Surrogate-model predictions

NiGe(011)/Cs$_{2}$PtC$_{2}$(11$\bar{2}$0) by ML-estimated r2SCAN+rVV10 (remark: this method failed a lab check: work of separation) -> interfacial work of separation 1.11 J/m²
CuAu(101)/LiNbO$_{3}$(11$\bar{2}$0) interface by ML-estimated r2SCAN+rVV10 (remark: this method failed a lab check: a work of adhesion's change between two substrates) -> interfacial work of separation 1.05 J/m²
Cu(111)/NaNO$_{3}$(0001) by ML-estimated r2SCAN+rVV10 (remark: this method failed a lab check: work of separation) -> interfacial work of separation 0.37 J/m²
Y(0001)/NbC(001) interface by ML-estimated r2SCAN+rVV10 (remark: this method has passed no lab check, and failed one on pairs that react) -> interfacial work of separation 2.86 J/m²
Co(0001)/NaTaO$_{3}$(120) interface by ML-estimated r2SCAN+rVV10 (remark: this method failed a lab check: a work of adhesion's change between two substrates) -> interfacial work of separation 1.08 J/m²
Pnma IrGe(011) on R-3m KPrO2(10-14) by ML-estimated r2SCAN+rVV10 (remark: this method failed a lab check: work of separation) -> interfacial work of separation 1.08 J/m²
Ni(001)/B-terminated ScB$_{2}$(0001) interface by ML-estimated r2SCAN+rVV10 (remark: this method has passed no lab check, and failed one on pairs that react) -> interfacial work of separation 5.62 J/m²
BaAg$_{2}$(011)/TaNi$_{3}$(010) by ML-estimated r2SCAN+rVV10 -> interfacial work of separation 2.49 J/m²
ZrPtGe(100)/rhombohedral LaAlO$_{3}$(10$\bar{1}$4) by ML-estimated r2SCAN+rVV10 (remark: this method failed a lab check: work of separation) -> interfacial work of separation 2.09 J/m²
Nb$_{4}$AlC$_{3}$(0001)/CuGaS$_{2}$(101) by ML-estimated r2SCAN+rVV10 (remark: this method failed a lab check: work of separation) -> interfacial work of separation 2.56 J/m²
Ti$_{2}$GaN(0001)/LaYO$_{3}$(110) by ML-estimated r2SCAN+rVV10 (remark: this method failed a lab check: work of separation) -> interfacial work of separation 2.47 J/m²
NbP(103)/KNdS$_{2}$(10$\bar{1}$1) by ML-estimated r2SCAN+rVV10 (remark: this method failed a lab check: work of separation) -> interfacial work of separation 0.52 J/m²
Fm-3m Co(110) on R-3m RbLuSe2(10-14) by ML-estimated r2SCAN+rVV10 (remark: this method failed a lab check: work of separation) -> interfacial work of separation 1.01 J/m²
Ta(110) on NaF(001) (rock salt structure) by ML-estimated r2SCAN+rVV10 (remark: this method failed a lab check: a work of adhesion's change between two substrates) -> interfacial work of separation 0.46 J/m²
HfMo$_{2}$(110)/Pd$_{3}$S(001) by ML-estimated r2SCAN+rVV10 -> interfacial work of separation 4.72 J/m²
NbGe$_{2}$(10$\bar{1}$0)/Ba$_{2}$Nb$_{5}$O$_{9}$(001) by ML-estimated r2SCAN+rVV10 -> interfacial work of separation 1.69 J/m²
Sr(111)/MoO$_{3}$(100) interface by ML-estimated r2SCAN+rVV10 (remark: this method failed a lab check: a work of adhesion's change between two substrates) -> interfacial work of separation 4.33 J/m²
TiAlN$_{2}$(110) [rock salt (100)]/LaAsTe(100) by ML-estimated r2SCAN+rVV10 (remark: this method failed a lab check: work of separation) -> interfacial work of separation 0.63 J/m²
FePt(001)/NaTmS$_{2}$(10$\bar{1}$4) by ML-estimated r2SCAN+rVV10 (remark: this method failed a lab check: work of separation) -> interfacial work of separation 2.27 J/m²
Ni$_{2}$Si(100)/YPt$_{2}$(110) by ML-estimated r2SCAN+rVV10 -> interfacial work of separation 3.37 J/m²
LaMg$_{3}$(110)/PdCoO$_{2}$(0001) by ML-estimated r2SCAN+rVV10 -> interfacial work of separation 4.91 J/m²
Pnma BaI2(100) on Cmc21 Ge2ON2(110) by ML-estimated r2SCAN+rVV10 -> interfacial work of separation 0.73 J/m²
Pt$_{2}$B(10$\bar{1}$0)/MoSe$_{2}$(0001) by ML-estimated r2SCAN+rVV10 (remark: this method failed a lab check: work of separation) -> interfacial work of separation 0.85 J/m²
Cd(0001)/rutile-type TiO$_{2}$(110) interface by ML-estimated r2SCAN+rVV10 (remark: this method failed a lab check: a work of adhesion's change between two substrates) -> interfacial work of separation 0.82 J/m²